Surrogate-model predictions

Within surrogate HSE06, In on Si's site next to interstitial K in diamond cubic Si [Fd-3m] is found to have a pairing energy (neutral defects, positive if bound) of 1.61 eV.